{"formula": "Zn(10-10)–PdS2 monolayer interface", "xc": "ML-r²SCAN+rVV10", "unrelaxed work of separation [J/m²]": 0.44}
{"formula": "CrB on Ge(001)", "xc": "ML-r2SCAN", "interface energy [J/m²]": 2.07}
{"formula": "interface between Al3Sc(111) and CaTiO3(100) (orthorhombic perovskite type)", "xc": "ML-r²SCAN+rVV10 with HSE06 band edges", "electron barrier [eV]": 0.03}
{"formula": "amorphous Te0.74Si0.15Sb0.11", "xc": "ML-r²SCAN+D3", "remark": "a learned potential made the glass", "predicted gap without tail states [eV]": 1.06}
{"formula": "amorphous Ge44As5Se51", "xc": "ML-r²SCAN+rVV10", "remark": "a learned potential made the glass", "formation energy [eV/atom]": -0.12}
{"formula": "AlAgF6", "sg": "C2/m", "xc": "ML-r²SCAN+rVV10", "predicted band gap [eV]": 1.44}
{"formula": "Sc3N2", "sg": "P-3m1", "xc": "ML-r2SCAN", "remark": "without LO-TO splitting", "highest zone-center phonon frequency [cm⁻¹]": 527}
{"formula": "Pu2Ca4K3B3O16", "sg": "I-4m2", "case": "temperature: 300", "xc": "ML-r2SCAN", "mean lattice thermal conductivity with one isotope of each element at 300 K by the Boltzmann equation in r2SCAN [W/(m K)]": 1.44}
{"formula": "junction between HgxZn1−xS (x = 0.5625) and In0.4375Al0.3125Ga0.25P (substrate: GaAs(001))", "xc": "ML-HSE06 + spin-orbit coupling", "remark": "this method failed a lab check", "hole barrier from the first layer into the second [eV]": -0.32}
{"formula": "InSrAs", "sg": "P3m1", "case": "substitutional S impurity at the As site", "xc": "ML-HSE06", "remark": "further charges may be stable", "transition level above valence band (0/-1) [eV]": 0.66}
{"formula": "PtZnLa2S3O3", "sg": "P1", "xc": "ML-r²SCAN+U", "hole mass [m_e]": 1.41}
{"formula": "junction between Al0.625Ga0.375As0.875Sb0.125 and In0.125Al0.875P0.6875Sb0.3125 (substrate: Ge(110))", "xc": "ML-HSE06 + spin-orbit coupling", "remark": "this method failed a lab check", "hole barrier from the first layer into the second [eV]": 0.03}